Values estimated by a neural network for possibly hypothetical materials (not calculations):

When Sr6Ag2Au (P21/c) is calculated with ML-r²SCAN (remark: probably metallic, and in good metals electrons carry most of the heat), the minimum lattice thermal conductivity is 0.26 W/(m K).
When Ni2RuGe3 (P4/mmm) is calculated with ML-r²SCAN (remark: probably metallic, and in good metals electrons carry most of the heat), the minimum lattice thermal conductivity is 1.0 W/(m K).
We ran ML-r²SCAN on Cu2Sn2SbAsS8 (Imma, no. 74) and found that its minimum lattice thermal conductivity is 0.78 W/(m K).
When InSe2 (Pm, no. 6) is calculated with ML-r2SCAN+rVV10, the minimum lattice thermal conductivity is 0.38 W/(m K).
When LaTaWO6 (P-31c, no. 163) is calculated with ML-r2SCAN+U, the minimum lattice thermal conductivity is 1.0 W/(m K).
We ran ML-r²SCAN on CdRuSbO6 (P312, no. 149) and found that its minimum lattice thermal conductivity is 1.2 W/(m K).
We ran ML-r2SCAN+rVV10 on La6MnAs2Se3 (C2/m, no. 12) (remark: probably metallic, and in good metals electrons carry most of the heat) and found that its minimum lattice thermal conductivity is 0.53 W/(m K).
We ran ML-r²SCAN on La2Mg2Ag3Zn (P-4m2, no. 115) (remark: probably metallic, and in good metals electrons carry most of the heat) and found that its minimum lattice thermal conductivity is 0.46 W/(m K).
We ran ML-r²SCAN on LaTl (Pm-3m) (remark: probably metallic, and in good metals electrons carry most of the heat) and found that its minimum lattice thermal conductivity is 0.31 W/(m K).
We ran ML-r2SCAN+rVV10 on GeSi2Se6 (Fdd2, no. 43) and found that its minimum lattice thermal conductivity is 0.41 W/(m K).
We ran ML-r2SCAN+rVV10 on K2SrUTe4 (P2/m, no. 10) and found that its minimum lattice thermal conductivity is 0.33 W/(m K).
When ErZrIr2Os16Pt (P2/c) is calculated with ML-r²SCAN (remark: probably metallic, and in good metals electrons carry most of the heat), the minimum lattice thermal conductivity is 1.0 W/(m K).
We ran ML-r2SCAN+U on Ni2In2O7 (Fd-3m) and found that its minimum lattice thermal conductivity is 1.9 W/(m K).
We ran ML-r²SCAN on Cr2RhPt (I-4m2, no. 119) (remark: probably metallic, and in good metals electrons carry most of the heat) and found that its minimum lattice thermal conductivity is 1.1 W/(m K).
We ran ML-r²SCAN on Yb12Co9Cu32Ir3 (Immm) (remark: probably metallic, and in good metals electrons carry most of the heat) and found that its minimum lattice thermal conductivity is 0.76 W/(m K).
When Th4PdAu2Ga (R-3m, no. 166) is calculated with ML-r²SCAN (remark: probably metallic, and in good metals electrons carry most of the heat), the minimum lattice thermal conductivity is 0.38 W/(m K).